amorphous HfO₂-ZrO₂-Bi₂O₃ (38.5 mol% ZrO₂ and 9.9 mol% Bi₂O₃, balance HfO₂) by ML-r²SCAN+rVV10 (remark: a learned potential made the glass) -> ρ 8.0 g/cm³
amorphous Al₂O₃-La₂O₃-Y₂O₃ (30 mol% La₂O₃ and 15 mol% Y₂O₃, balance Al₂O₃) by ML-r²SCAN+rVV10 (remark: a learned potential made the glass) -> ρ 4.6 g/cm³
amorphous SnO₂-MgO-ZnO-In₂O₃ (20.1 mol% MgO, 15.9 mol% ZnO and 5.8 mol% In₂O₃, balance SnO₂) by ML-r²SCAN+rVV10 (remark: a learned potential made the glass) -> ρ 6.1 g/cm³
amorphous Al81Sc19 oxynitride with 13% N by ML-r²SCAN+rVV10 (remark: a learned potential made the glass) -> ρ 3.3 g/cm³
Ti₆₁Zr₂₇Al₁₂ glass by ML-r²SCAN (remark: a learned potential made the glass) -> ρ 5.1 g/cm³
amorphous Al53Bi41Y6 oxide by ML-r²SCAN+rVV10 (remark: a learned potential made the glass) -> ρ 6.1 g/cm³
amorphous Se46Si32Sn22 oxide by ML-r²SCAN+rVV10 (remark: a learned potential made the glass) -> ρ 4.0 g/cm³
amorphous Al34Si26P22Mo18 oxide by ML-r²SCAN+rVV10 (remark: a learned potential made the glass) -> ρ 3.0 g/cm³
amorphous Te₃₆Ge₃₂Sb₂₁Se₁₁ by ML-r²SCAN+rVV10 (remark: a learned potential made the glass) -> ρ 5.5 g/cm³
Ni₆₆B₂₅Mo₉ glass by ML-r²SCAN (remark: a learned potential made the glass) -> ρ 8.5 g/cm³
amorphous ZnO-Al₂O₃-GeO₂ (22.7 mol% Al₂O₃ and 3.7 mol% GeO₂, balance ZnO) by ML-r²SCAN+rVV10 (remark: a learned potential made the glass) -> ρ 4.5 g/cm³
amorphous W₆₃N₂₂Y₁₅ by ML-r²SCAN (remark: a learned potential made the glass) -> ρ 13.7 g/cm³
amorphous Si88Ca12 oxynitride with 25% N by ML-r²SCAN+rVV10 (remark: a learned potential made the glass) -> ρ 2.6 g/cm³
amorphous Se₄₆Si₃₀Te₂₄ by ML-r²SCAN+rVV10 (remark: a learned potential made the glass) -> ρ 3.7 g/cm³
amorphous SnO₂-BaO-TiO₂ (18 mol% BaO and 15 mol% TiO₂, balance SnO₂) by ML-r²SCAN+rVV10 (remark: a learned potential made the glass) -> ρ 5.9 g/cm³
amorphous Se₄₆Ge₃₂S₂₂ by ML-r²SCAN+rVV10 (remark: a learned potential made the glass) -> ρ 3.7 g/cm³
amorphous ZnO-GeO₂-WO₃-In₂O₃ (29.9 mol% GeO₂, 17.1 mol% WO₃ and 7 mol% In₂O₃, balance ZnO) by ML-r²SCAN+rVV10 (remark: a learned potential made the glass) -> ρ 5.7 g/cm³
amorphous La15Se39As46 by ML-r²SCAN+rVV10 (remark: a learned potential made the glass) -> ρ 5.0 g/cm³
amorphous MgO/TiO₂-doped SiO₂ (5 mol% MgO and 4 mol% TiO₂) by ML-r²SCAN+rVV10 (remark: a learned potential made the glass) -> ρ 2.3 g/cm³
amorphous Zr₀.₅₅Si₀.₃₇La₀.₀₈O₀.₅₃N₀.₉₅ by ML-r²SCAN+rVV10 (remark: a learned potential made the glass) -> ρ 4.9 g/cm³
amorphous B₂O₃-SiO₂-CaO (41.2 mol% SiO₂ and 11.8 mol% CaO, balance B₂O₃) by ML-r²SCAN+rVV10 (remark: a learned potential made the glass) -> ρ 2.1 g/cm³
amorphous Al₂O₃-B₂O₃-SiO₂ (38.5 mol% B₂O₃ and 7.7 mol% SiO₂, balance Al₂O₃) by ML-r²SCAN+rVV10 (remark: a learned potential made the glass) -> ρ 2.6 g/cm³
amorphous Zr31Hf28Cr24Al17 oxide by ML-r²SCAN+rVV10 (remark: a learned potential made the glass) -> ρ 6.1 g/cm³
amorphous HfO₂-SrO (29 mol% SrO, balance HfO₂) by ML-r²SCAN+rVV10 (remark: a learned potential made the glass) -> ρ 7.9 g/cm³
amorphous La₀.₉₆B₀.₀₄O₁.₅ by ML-r²SCAN+rVV10 (remark: a learned potential made the glass) -> ρ 6.1 g/cm³
amorphous Hf₀.₆₈Zr₀.₁₄Al₀.₁₁La₀.₀₇O₁.₅₉N₀.₂₂ by ML-r²SCAN+rVV10 (remark: a learned potential made the glass) -> ρ 8.3 g/cm³
amorphous Pb31In31Se38 by ML-r²SCAN+rVV10 (remark: a learned potential made the glass) -> ρ 6.9 g/cm³
W₈₄Ta₉B₇ glass by ML-r²SCAN (remark: a learned potential made the glass) -> ρ 16.6 g/cm³
Co₈₅Hf₆Fe₅Zr₄ glass by ML-r²SCAN (remark: a learned potential made the glass) -> ρ 9.3 g/cm³
amorphous ZrO₂-SiO₂-In₂O₃-TiO₂ (17.8 mol% SiO₂, 5.2 mol% TiO₂ and 4.7 mol% In₂O₃, balance ZrO₂) by ML-r²SCAN+rVV10 (remark: a learned potential made the glass) -> ρ 5.0 g/cm³
amorphous Al₂O₃-doped Ta₂O₅ (9 mol% Al₂O₃) by ML-r²SCAN+rVV10 (remark: a learned potential made the glass) -> ρ 7.2 g/cm³
amorphous As48Hf14Sb11Ta27 by ML-r²SCAN+rVV10 (remark: a learned potential made the glass) -> ρ 9.9 g/cm³